According to ML-HSE06 + spin-orbit coupling, Al0.9375Ga0.0625As/AlAs0.4375Sb0.5625 on InP(001) (remark: this method failed a lab check) has an Ec(AlAs0.4375Sb0.5625) - Ec(Al0.9375Ga0.0625As) of 0.29 eV.
According to ML-DFT-r2SCAN, the CeP2O7(0 1 0) surface [#63] has a surface energy per unit area of 0.50 J/m^2.
According to ML-HSE06 + spin-orbit coupling, Al0.75In0.25Sb/Al0.0625In0.9375As (substrate: AlSb(110)) (remark: this method failed a lab check) has an Ec(In0.9375Al0.0625As) - Ec(In0.25Al0.75Sb) of -1.44 eV.
At the ML-r2SCAN+rVV10 level, Cu2ZnSiTe4(001) [I-42m] on top of CuInSe2(103) [I-42d] (remark: this method failed a lab check) shows a W_sep of 0.64 J/m^2.